Estimated by a model fitted to DFT

Q: What does surrogate r2SCAN+rVV10 give for Im-3m Cr(110) on R-3m RbTbSe2(10-14) (remark: this method failed a lab check: work of separation)?
A: The work of separation is 1.37 J/m².

Q: What does surrogate r2SCAN+rVV10 give for a ZrTe(10-10) (P-6m2)/Ta(100) (Im-3m) stack?
A: The work of separation is 1.83 J/m².

Task: estimate the surrogate r2SCAN+rVV10 result for Pm-3m TiIr3(100) on P6/mmm LaZn5(0001).
Answer: work of separation 4.59 J/m²

Q: What does surrogate r2SCAN+rVV10 give for an YB2(10-11) (P6/mmm)/Y6WO12(01-12) (R-3) stack (remark: this method failed a lab check: work of separation)?
A: The work of separation is 2 J/m².

Q: What does surrogate r2SCAN+rVV10 give for a MgWO4(010) (P2/c)/TlInSe2(110) (I4/mcm) stack?
A: The work of separation is 0.29 J/m².

Task: estimate the surrogate r2SCAN+rVV10 result for a Ti2AlC(0001) (P63/mmc)/GaS(0001) (P63/mmc) stack (remark: this method failed a lab check: work of separation).
Answer: work of separation 1.83 J/m²

Q: What does surrogate r2SCAN+rVV10 give for an Au(111) (Fm-3m)/TaRuSb(100) (F-43m) stack (remark: this method failed a lab check: work of separation)?
A: The work of separation is 2.52 J/m².

Task: estimate the surrogate r2SCAN+rVV10 result for an Y2C(10-14) (R-3m)/Nb3Au(100) (Pm-3n) stack.
Answer: work of separation 2.87 J/m²

Q: What does surrogate r2SCAN+rVV10 give for a TiGa3(101) (I4/mmm)/Nb5N6(10-12) (P63/mcm) stack?
A: The work of separation is 2.87 J/m².

Q: What does surrogate r2SCAN+rVV10 give for a TlI(010) (Cmcm)/Mg2Sn(110) (Fm-3m) stack?
A: The work of separation is 0.55 J/m².

Q: What does surrogate r2SCAN+rVV10 give for a Ti5Si3(10-10) (P63/mcm)/NiTe2(0001) (P-3m1) stack?
A: The work of separation is 2.46 J/m².

Q: What does surrogate r2SCAN+rVV10 give for a Ni3P(110) (I-4)/V8N(110) (P42/mnm) stack?
A: The work of separation is 4.54 J/m².

Q: What does surrogate r2SCAN+rVV10 give for an YPt2(110) (Fd-3m)/NdRhO3(100) (Pnma) stack (remark: this method failed a lab check: work of separation)?
A: The work of separation is 3.51 J/m².

Task: estimate the surrogate r2SCAN+rVV10 result for a Cr(100) (Im-3m)/BaF2(110) (Fm-3m) stack (remark: this method failed a lab check: work of separation).
Answer: work of separation 0.67 J/m²

Task: estimate the surrogate r2SCAN+rVV10 result for R-3m CaCN2(01-12) on I-4 BAsO4(100).
Answer: work of separation 0.52 J/m²

Task: estimate the surrogate r2SCAN+rVV10 result for a Cr5B3(101) (I4/mcm)/LaH2(110) (Fm-3m) stack.
Answer: work of separation 2.57 J/m²

Task: estimate the surrogate r2SCAN+rVV10 result for a Ti2O3(01-12) (R-3c)/In(110) (I4/mmm) stack.
Answer: work of separation 0.79 J/m²

Q: What does surrogate r2SCAN+rVV10 give for P63/mmc Zn(0001) on I4/mcm Co2B(101)?
A: The work of separation is 3.13 J/m².

Task: estimate the surrogate r2SCAN+rVV10 result for a Na(111) (Im-3m)/Mn5Ge3(10-10) (P63/mcm) stack.
Answer: work of separation 1.19 J/m²

Q: What does surrogate r2SCAN+rVV10 give for a ZrRu(100) (Pm-3m)/Zr9S2(001) (I41/amd) stack?
A: The work of separation is 5.19 J/m².

Q: What does surrogate r2SCAN+rVV10 give for a Ba5Ta4O15(0001) (P-3m1)/SrZnO2(001) (Pnma) stack?
A: The work of separation is 0.73 J/m².

Q: What does surrogate r2SCAN+rVV10 give for a Pd13Te3(100) (Fd-3m)/RuAl(100) (Pm-3m) stack?
A: The work of separation is 3.87 J/m².

Task: estimate the surrogate r2SCAN+rVV10 result for a TaC(100) (Fm-3m)/WSi2(001) (I4/mmm) stack.
Answer: work of separation 3.84 J/m²

Task: estimate the surrogate r2SCAN+rVV10 result for a Th2N2Te(101) (I4/mmm)/LuVO4(100) (I41/amd) stack.
Answer: work of separation 0.86 J/m²

Q: What does surrogate r2SCAN+rVV10 give for a HoTl(111) (Pm-3m)/TaN(10-10) (P-62m) stack?
A: The work of separation is 3.51 J/m².

Q: What does surrogate r2SCAN+rVV10 give for a ScSe(100) (Fm-3m)/ZrW2(100) (Fd-3m) stack?
A: The work of separation is 2.83 J/m².

Task: estimate the surrogate r2SCAN+rVV10 result for Cu(001) on Ti-ended Ti2AlN(0001) (211 MAX structure) (remark: this method has passed no lab check, and failed one on pairs that react).
Answer: work of separation 4.64 J/m²

Q: What does surrogate r2SCAN+rVV10 give for an AlAs(111)B (F-43m)/GaAs(111)B (F-43m) stack?
A: The work of separation is 1.57 J/m².

Q: What does surrogate r2SCAN+rVV10 give for a Ti8Se3(001) (C2/m)/Pd(110) (Fm-3m) stack?
A: The work of separation is 4.2 J/m².

Task: estimate the surrogate r2SCAN+rVV10 result for a PrMg2(100) (Fd-3m)/PtSi(100) (Pnma) stack.
Answer: work of separation 3.24 J/m²

Task: estimate the surrogate r2SCAN+rVV10 result for Fm-3m Au(110) on I4/mcm CuAl2(110).
Answer: work of separation 2.89 J/m²

Q: What does surrogate r2SCAN+rVV10 give for R-3m B6P(0001) on P63/mmc WSe2(0001)?
A: The work of separation is 0.78 J/m².